crystal  theory  result
I4/mmm Ba3In2O6(001) on F-43m InSb(110)  ML-r2SCAN+rVV10 with HSE06 band edges  valence band offset of Ba3In2O6 with respect to InSb -2.0 eV
P-3m1 SnS2(0001) on I4/mmm Bi2O2Se(112), fit 3  ML-r2SCAN+rVV10 with HSE06 band edges  valence band offset of SnS2 with respect to Bi2O2Se -1.7 eV
rhombohedral Ba2NF(01-12) on a cubic BaSnO3(110) substrate, coincidence cell 2  ML-r2SCAN+rVV10 with HSE06 band edges  valence band offset of Ba2NF with respect to BaSnO3 2.7 eV
hexagonal Li3As(0001) on a 2H-AgAlO2(10-10) substrate  ML-r2SCAN+rVV10 with HSE06 band edges  valence band offset of Li3As with respect to AgAlO2 2.4 eV